Q: What does ML-r2SCAN+U give for the actinium cobalt tin oxide Ac2CoSnO6 in C2/m, monoclinic?
A: The electron effective mass is 1.58 electron masses.

Q: What does ML-r2SCAN+rVV10 give for the barium bismuth sulfide Ba2Bi2S5 in C2/c, monoclinic?
A: The electron effective mass is 0.50 electron masses.

Task: estimate the ML-r2SCAN+rVV10 result for Sr3CaP2Cl2 in Cm, monoclinic.
Answer: electron effective mass 0.49 electron masses

Task: estimate the ML-DFT-r2SCAN result for C13H7CdNO5 in P-1.
Answer: electron effective mass 8.3 electron masses